Within ML-r2SCAN, monoclinic Ge2 Pt2 Y1 [C2/m, no. 12] is found to have an electron-phonon resistivity at 300 K of 27.7 micro-ohm cm.
orthorhombic Al1 Ga1 Y1 [Cmcm, no. 63] was studied in ML-r2SCAN, where its electron-phonon resistivity at 300 K equals 25.9 micro-ohm cm.
tetragonal Ni3 Pt1 [I4/mmm, no. 139] was studied in ML-PBEsol, where its electron-phonon resistivity at 300 K equals 3.82 micro-ohm cm.
Within ML-r2SCAN, trigonal C3 Ca24 N1 Zr2 [P-3m1, no. 164] is found to have an electron-phonon resistivity at 300 K of 35.7 micro-ohm cm.
Within ML-r2SCAN, cubic C7 Sc6 Ta2 [P4_332, no. 212] is found to have an electron-phonon resistivity at 300 K of 57 micro-ohm cm.
Within ML-r2SCAN, hexagonal Al2 Ir3 La2 Pd1 [P6_3/mmc, no. 194] is found to have an electron-phonon resistivity at 300 K of 39.5 micro-ohm cm.
Within ML-PBEsol, tetragonal Ag1 Nb6 Te1 [P4/mbm, no. 127] is found to have an electron-phonon resistivity at 300 K of 75 micro-ohm cm.
orthorhombic As1 Sc4 Te3 [Cmmm, no. 65] was studied in ML-PBEsol + SOC, where its electron-phonon resistivity at 300 K equals 41.2 micro-ohm cm.